Task: estimate the ML-HSE result for amorphous Si65La35 oxynitride with 29% N (remark: a learned potential made the glass).
Answer: predicted Eg (with band tails) 4.4 eV

Q: What does ML-r2SCAN+rVV10 with HSE06 band edges give for PdS₂ monolayer on an As(0001) electrode (remark: this method failed a lab check)?
A: The φBn is 0.5 eV.

Task: estimate the ML-r2SCAN+rVV10 with HSE06 band edges result for R-3c AlF3(10-14) on Fd-3m C(110).
Answer: Ev(film) - Ev(substrate) -5.3 eV

Q: What does ML-r2SCAN+rVV10 give for amorphous Al52Si42Na6 oxide (remark: a learned potential made the glass)?
A: The mass density (ρ) is 2.6 g cm⁻³.

Q: What does ML-r2SCAN+rVV10 give for InZn₂AsTe₂ [Imm2]?
A: The conduction-band effective mass is 0.09 m_e.

Q: What does ML-r²SCAN give for AgBeIn₂ [P4/mmm]?
A: The electrical resistivity at 300 K is 9 uOhm cm.

Q: What does ML-r2SCAN+rVV10 with HSE06 band edges give for Al₄C₃(0001) deposited on monoclinic BiVO₄(010)?
A: The Ev(film) - Ev(substrate) is 2.3 eV.

Q: What does ML-r2SCAN+rVV10 give for Ru(0001)/hexagonal MoS₂(0001) (remark: this method failed a lab check)?
A: The ideal work of separation is 1.6 J/m².

Task: estimate the ML-r2SCAN with HSE06's shift result for amorphous Te₆₇In₇Se₂₆ (remark: a learned potential made the glass; this method failed a lab check).
Answer: predicted Tauc optical gap 0.6 eV

Q: What does ML-r²SCAN give for a (100) slab of Pt₈Ni₃Ba₁₄ [Ibam]?
A: The surface energy γ is 0.4 J/m².

Task: estimate the ML-HSE result for Te on F's site in Pb2SnF8 [C2/m] (remark: further charges may be stable).
Answer: (0/+1) charge transition level above the VBM 2.5 eV

Task: estimate the ML model of the study of adsorption in HSE06 (starting from r2SCAN's structures) result for the (10-10) surface of Ce2InN [P63/mmc].
Answer: ΔE_ads(OH) at the HSE06 level -1.8 eV

Q: What does ML-r²SCAN give for V₂Zn₄O₉ [P-3c1]?
A: The bulk elastic modulus is 174 GPa.

Task: estimate the ML-r²SCAN result for Cd/Sn site exchange in SnCdP₂ [I-42d] (charge: 0).
Answer: antisite pair formation energy (nearby sites) 1.0 eV

Task: estimate the ML-r2SCAN+rVV10 result for Rh₈Ir₂SnIn₁₂La₃Li₁₀ [I-4].
Answer: bulk elastic modulus 85 GPa

Task: estimate the ML-r2SCAN+rVV10 result for a (10-12) slab of BiYPd [P6₃/mmc].
Answer: surface energy γ 1.0 J/m²

Task: estimate the ML-r²SCAN result for Ga₃CuLa₂ [P-6m2].
Answer: plasma energy 3.1 eV

Task: estimate the ML-r²SCAN result for the interface between Zr₆FeAl₂ and Ge(111).
Answer: γ_int -0.5 J/m²

Q: What does ML-r2SCAN+rVV10 give for NaCl(100)/rhombohedral Ga₂O₃(01-12) (remark: this method failed a lab check)?
A: The ideal work of separation is 0.7 J/m².

Q: What does ML-r2SCAN+U+rVV10 give for a (11-1) slab of MoNiSr₂O₆ [P2₁]?
A: The ionization energy is 5.5 eV.

Q: What does ML-r2SCAN+rVV10 give for Cd₂Zn₂TeSeS₂ [P1]?
A: The enthalpy of formation is -0.7 eV atom⁻¹.

Task: estimate the ML-r²SCAN result for InZnPdNi [Pmmm].
Answer: plasma energy 6.8 eV

Task: estimate the ML-r2SCAN+rVV10 result for GaS monolayer on a NiSi₂(110) electrode.
Answer: work per unit area to rigidly separate the interface 0.3 J/m²

Q: What does ML-r²SCAN give for a-Al₂O₃ covered by crystalline W₃TlN₄ (remark: a learned potential made the glass)?
A: The unrelaxed Wad is 1.0 J/m².